About these data: all values are estimated by a machine-learned model of the named method and are neither calculated nor measured. Some random noise has been added.

If you need the work of separation for the Sb(0001)/Ta2C(01-11) (anti-CdI2 structure) junction incorporating 12.3 atoms/nm² of Zr (remark: this method has passed no lab check, and failed one on pairs that react), estimated r2SCAN+rVV10 gives 3.3 J/m².
Turning to one Sc atom in place of a host Ge atom and As substituting for O in adjacent positions in the GeO2 (P3121) lattice, the estimated HSE06 complex binding energy (sum of the two neutral formation energies minus that of the neutral pair) amounts to about 2.1 eV.
Density functional theory with estimated r2SCAN+rVV10 puts the relaxed interfacial work of separation for an overlayer of Ag(001) on Ti-ended Mn5Si3-type Ti5Si3(0001) with P impurities at 3.1e14 cm⁻² at the buried interface (remark: this method has passed no lab check, and failed one on pairs that react) at 1.6 J/m2.
Modelling P at a site normally held by Te next to H substituting for Te in ZnTe (F-43m) with estimated HSE06, one finds that the defect binding energy (pair and separate parts all uncharged, positive means bound) is 0.84 eV.
Note that the estimated HSE06 attachment energy (one extra neutral interstitial joining a neutral cluster, positive if bound) for an interstitial Ta atom trapped by the vacancy-centred BeV cluster in silicon is 3.2 eV.
As for the defect in germanium made by adding an extra Ru atom between lattice sites to the vacancy-dopant cluster Ga3V (remark: all defects neutral), the incremental interstitial binding energy with estimated HSE06 comes out at 2.9 eV.
Applied to a pair of adjacent defects in Ge (Fd-3m) comprising substitutional W on the Ge site and an extra Ru atom between lattice sites, estimated HSE06 gives the defect-pair binding energy (all species neutral, positive for attraction) as 1.84 eV.
The short answer is that the estimated HSE06 complex binding energy (sum of the two neutral formation energies minus that of the neutral pair) for Ge with a substitutional Pt atom sitting right next to the Pt_i defect is 1.3 eV.
Estimated dopant segregation energy for an interface between amorphous Tm0.7Al0.3O0.91N0.39 and SiGe3(001) containing Mg at a site normally held by Si (remark: an idealized interface; a learned potential made the glass) (estimated r2SCAN): about -0.8 eV.
